We used a machine-learned model to estimate what the named method would give for every value below; these are not calculations or measurements. Some random noise has been added.

Estimated r2SCAN interfacial segregation energy for the Pd interstitial at the junction of PdCu₃ and Si(110) (remark: an idealized interface): -1.8 eV.
Using estimated r2SCAN, we find that the interfacial dopant segregation energy for the N-on-Si substitution where ZrH meets Si(110) (remark: an idealized interface) is -3.17 eV.
The estimated r2SCAN result for the segregation energy per dopant atom of the S_Si substitutional defect at the interface between TiNi₃ and Si(111) (remark: an idealized interface) is -2.2 eV.
In the case of a-Hf₀.₉Si₀.₁O₁.₄₅N₀.₃₆ on SiGe(100) with an extra N atom between lattice sites at the interface (remark: an idealized interface; a learned potential made the glass), the segregation energy from estimated r2SCAN is -1.6 eV.
We consider Sn occupying one Si site placed at the PdSi (MnP type)-on-SiGe(110) interface (remark: an idealized interface), for which the estimated r2SCAN segregation energy (negative when the best interface site is more stable than a site inside the semiconductor) is -0.5 eV.
The estimated r2SCAN dopant segregation energy (best interface site relative to the semiconductor interior, negative if the interface is preferred) for Hf at an interstitial site located at the Si(100)/Mo boundary (remark: an idealized interface) is -2.7 eV.
Estimated r2SCAN dopant segregation energy (positive if the dopant prefers the semiconductor interior to every interface site) for the RhSi/Ge(100) heterointerface hosting the F_i defect (remark: an idealized interface): about -1.19 eV.
For the Ru interstitial at the interface between Ni₃Si and SiGe(100) (remark: an idealized interface), we find the estimated r2SCAN segregation energy (best interface site versus semiconductor bulk, negative values favour pile-up) to be -2.7 eV.
For substitutional B in the interfacial region of WNi₄/Ge(111) (remark: an idealized interface), we find the estimated r2SCAN interface segregation energy to be -1.18 eV.
